Source of all values: a machine-learned model estimating the named method's output, not calculations or measurements. Some random noise has been added.

For one P atom in place of a host Si atom at the interface between HfRh3 and Si(110) (remark: an idealized interface), the interface segregation energy (lowest-energy interface site minus semiconductor bulk site) at the ML-r2SCAN level of theory is about -2.42 eV.
Our ML-r2SCAN estimate of the interface segregation energy (referenced to the dopant inside the semiconductor, negative if the best interface site attracts it) for Se on the Si sublattice at the interface between Er3Si5 and Si(110) (remark: an idealized interface) is about -4.0 eV.
The minimum segregation energy (interface minus semiconductor interior, at the most favourable site) for one C atom in an interstitial position at the Ni2Ge/Si(110) interface (remark: an idealized interface), according to ML-r2SCAN, is -2.03 eV.
For one Mo atom in an interstitial position in the interfacial region of ErSi/Ge(001) (remark: an idealized interface), we find the ML-r2SCAN minimum segregation energy (interface minus semiconductor interior, at the most favourable site) to be -1.9 eV.
With ML-r2SCAN, the bulk-to-interface segregation energy for an interstitial Ag atom at the interface of Si(110) with an overlayer of SrGe (relaxed from COD 2311053) (remark: an idealized interface) is -2.59 eV.
The ML-r2SCAN bulk-to-interface segregation energy for the Cu_i defect where amorphous Ga0.9Al0.1O1.5 meets Si(001) (remark: an idealized interface; a learned potential made the glass) is about -0.1 eV.
